These calculated values have been blurred a little, so none is exact.

[approximate r2SCAN (VASP, relaxed)] The shift of the electron barrier for Sn substituting for Si in plane 3 (site 1, 4 Si neighbors) at the a-Ti0.50Si0.50/Si interface, wide sample 7 is -0.07 eV.
The approximate r2SCAN (VASP, relaxed) functional places the shift of the electron barrier for S for Ge in plane 1 (site 4, with 2 Ti, 2 Ge and 1 Si as neighbours) at a contact of amorphous Ti0.33(Si,Ge)0.67 on Si0.5Ge0.5, sample 2 at about -0.26 eV.
Result for silicon contacted by amorphous Ti0.50Si0.50 (sample 17) with P in place of Si at site 1 of plane 5 (4 neighboring Si atoms), approximate r2SCAN (VASP, unrelaxed, k points: 2) level, shift of the electron barrier: -0.96 eV.
The shift of the electron barrier that approximate HSE06 (Ansatz, unrelaxed, k points: 2) assigns to germanium contacted by amorphous Ti0.50Ge0.50 (sample 1) with B in place of Ge at site 2 of plane 3 (4 neighboring Ge atoms) is about 0.5 eV.
